Surrogate-model predictions.

ML-r2SCAN+rVV10 predicts that the (001) surface of K2CaZrSe4 in P2/m has a VBM depth below vacuum of 2.04 eV.

ML-r2SCAN+rVV10 predicts that the (31-2) surface plane of Mg4CaO5 in No. 12 has a VBM depth below vacuum of 4.85 eV.

ML-r2SCAN+D4 predicts that the (010) surface plane of Cd(IO3)2 in No. 68 has a VBM depth below vacuum of 7.27 eV.

ML-r2SCAN+rVV10 predicts that the (0001) surface plane of CaIn2O2S2 in No. 166 has a VBM depth below vacuum of 6.81 eV.

ML-r2SCAN+rVV10 gives the (100) surface plane of SrPtH2Cl8 in No. 57 a VBM depth below vacuum of 7.45 eV.

ML-r2SCAN meta-GGA gives the (011) surface of Ca12PdSn5O24 in P-1 a VBM depth below vacuum of 4.43 eV.

ML-r2SCAN meta-GGA predicts that the (10-12) surface plane of LiBaSb in No. 194 has a VBM depth below vacuum of 3.46 eV.

ML-r2SCAN meta-GGA predicts that the (10-10) surface of LuCuO2 in P63/mmc has a VBM depth below vacuum of 4.85 eV.

ML-r2SCAN meta-GGA gives the (110) surface plane of K2HgGeSe4 in No. 121 a VBM depth below vacuum of 3.61 eV.

ML-r2SCAN meta-GGA gives the (010) surface plane of GeTeO5 in No. 9 a VBM depth below vacuum of 8.29 eV.

ML-r2SCAN meta-GGA predicts that the (11-20) surface plane of NaBa3TaO6 in No. 167 has a VBM depth below vacuum of 3.39 eV.

ML-r2SCAN meta-GGA predicts that the (010) surface plane of RbTaB2O6 in No. 31 has a VBM depth below vacuum of 6.25 eV.